Estimates, from a fitted model

compound | ML-estimated energy gap [electronvolts]
MoMgTeO | 1.1
BeH₈SeO₈ | 5.9
Ba₁.₉₂Nd₀.₀₄Ce₀.₀₄MgSn₁.₃₈Ge₀.₆₂O₇ | 4.1
BaZrS₁.₈Se₁.₂ | 1.6
barium lanthanum sodium sulfide Ba₂LaNa₅S₆ | 3.3
Na₀.₅Si₀.₀₈Ge₀.₉₂Pb₁.₇₅S₄ | 2.1
Ge₀.₉₈Cr₀.₀₂Te | 0.65
Ba₁.₆Tl₀.₄YCu₅S₆ | 1.7
Sn0.99In0.01Te | 0.23
Na3La0.99Nd0.01P2O8 | 7.3
cobalt nickel chromium oxide Co₀.₉₅Ni₀.₀₅Cr₂O₄ | 2.8
TiRhSb | 1.4
Mo₀.₆₉Ge₀.₃₁S₀.₂Se₁.₈ | 1.2
MnGeO2 | 2.6
niobium thallium gallium sulfide Nb₂Tl₆Ga₂S₁₁ | 2.1
YbAs₀.₉P₀.₁O₄ | 4.2
barium molybdenum fluoride BaMoF₆ | 2.5
Sr₂BiSbO₆ | 2.8
Sr₃InSbO₃ | 1.6
K₃Ag₉Zr₀.₁₂P₃.₈₈S₁₆ | 2.6
Cs₈Rb₃Y₃Cl₂I₁₈ | 4.3
InCuSe₀.₁₁S₁.₈₉ | 1.4
sodium silver indium oxide Na₀.₂Ag₀.₈In₃O₅ (P2₁2₁2₁) | 2.8
Cs₂Ga₂Bi₂S₃Cl₈ | 2.7